Machine-learning estimates, not calculations

Li(100) grown on K2HgO2(001)
functional: surrogate r2SCAN+rVV10
remark: this method failed a lab check: work of separation
work of separation (WoS): 0.57 J/m2

Ti(10-11) grown on Ba2HfS4(110)
functional: surrogate r2SCAN+rVV10
remark: this method failed a lab check: work of separation
work of separation (WoS): 2.12 J/m2

P6/mmm NbAu2(11-20) on P4/mmm BaNb7O9(001)
functional: surrogate r2SCAN+rVV10
work of separation (WoS): 1.76 J/m2

NbIr3(111) grown on CuAl2(211)
functional: surrogate r2SCAN+rVV10
work of separation (WoS): 4.46 J/m2